Machine-learning estimates, not calculations

compound; symmetry; case; theory; remark; result
diamond cubic silicon; -; Be-vacancy complex (BeSi–VSi); surrogate HSE06; shallow levels aren't counted; transition level above valence band (+1/0) 0.07 eV
C; Fd-3m; Si on C's site next to interstitial Fe; ML-estimated HSE06; -; binding energy (positive if they attract) (Si_C(0) + Fe_i(-1) → Si_C–Fe_i(-1)) 0.77 eV
baddeleyite (zirconia); -; Cd–Sc complex (CdZr–ScZr); surrogate HSE06; shallow levels aren't counted; transition level above valence band (0/-1) 0.91 eV
3C-silicon carbide; F-43m; migration of the vanadium interstitial, neutral; surrogate HSE06; -; migration barrier 2.28 eV
θ-alumina; -; Nb–vacancy complex (NbAl–VO); estimated HSE06; -; binding energy (positive if they attract) (Fermi level at mid-gap) 0.9 eV
wurtzite BeO; P63mc; W on Be's site next to Zr on Be's site; ML-estimated HSE06; -; binding energy (positive if they attract) (W_Be(+1) + Zr_Be(+2) → W_Be–Zr_Be(+3)) -0.98 eV
bixbyite indium oxide; -; Ca–Lu complex (CaIn–LuIn); surrogate HSE06; shallow levels aren't counted; transition level below conduction band (+1/0) 2.19 eV
rock-salt titanium nitride; Fm-3m; vacancy-mediated Sc diffusion on the N sublattice; ML-r2SCAN; -; migration barrier 3.49 eV
baddeleyite-type hafnium oxide; -; Te–vacancy complex (TeO–VHf); ML-estimated HSE06; -; binding energy (positive if they attract) (between neutral defects) 6.75 eV
h-BN; P63/mmc; S on N's site next to Sr on B's site; surrogate HSE06; shallow levels aren't counted; transition level above valence band (+2/+1) 0.64 eV
quartz (silica); P3221; Hf–P complex (HfSi–PO); ML-HSE06; shallow levels aren't counted; transition level above valence band (0/-1) 4.04 eV
HfSiO4; I41/amd; F on O's site next to Te on O's site; estimated HSE06; -; binding energy (positive if they attract) (Fermi level at the valence band's top) -0.97 eV
2H-tungsten diselenide; P63/mmc; B–Fe complex (B_{W}–Fe_{i}); ML-estimated HSE06; -; binding energy (positive if they attract) (B_W(-1) + Fe_i(+1) → B_W–Fe_i(0)) 1.79 eV
cubic indium phosphide; F-43m; vacancy–Mn complex (V_{In}–Mn_{i}); estimated HSE06; shallow levels aren't counted; transition level above valence band (+1/0) 0.1 eV
zinc-blende SiGe; -; Se–Se complex (SeSi–SeSi), alloy in an ordered configuration; surrogate HSE06; shallow levels aren't counted; transition level above valence band (+2/+1) 0.65 eV
HZO; Pc; Ga–Sb complex (GaO–SbHf), alloy in an ordered configuration; ML-estimated HSE06; -; binding energy (positive if they attract) (Ga_O(-2) + Sb_Hf(+1) → Ga_O–Sb_Hf(-1)) 1.56 eV
wurtzite aluminum nitride; P63mc; migration of the Ta interstitial, neutral; ML-predicted r2SCAN; -; migration barrier 1.56 eV
zinc-blende ZnSe; F-43m; Si–Cl complex (Si_{Se}–Cl_{i}); ML-predicted HSE06; -; binding energy (positive if they attract) (Si_Se(0) + Cl_i(+1) → Si_Se–Cl_i(+1)) 1.26 eV
IGZO; P2/m; F–Zr complex (FO–ZrIn), alloy in an ordered configuration; surrogate HSE06; -; binding energy (positive if they attract) (F_O(+1) + Zr_In(+1) → F_O–Zr_In(+2)) -0.25 eV
fcc copper; Fm-3m; vacancy-mediated Cd diffusion on the Cu sublattice; ML-r2SCAN; -; migration barrier 0.87 eV
cubic yttrium oxide; -; Mg–P complex (MgY–PY); surrogate HSE06; -; binding energy (positive if they attract) (Mg_Y(-1) + P_Y(+2) → Mg_Y–P_Y(+1)) 0.9 eV
anatase (titanium dioxide); -; Cu–F complex (CuTi–FO); ML-HSE06; -; binding energy (positive if they attract) (Fermi level at mid-gap) 0.55 eV
sphalerite (zinc sulfide); -; Ag–Si complex (AgZn–SiS); surrogate HSE06; -; binding energy (positive if they attract) (Ag_Zn(0) + Si_S(0) → Ag_Zn–Si_S(0)) 0.99 eV
zinc-blende cadmium telluride; F-43m; vacancy-mediated Ta diffusion on the Cd sublattice, -1 charge state; surrogate r2SCAN; -; migration barrier 1.52 eV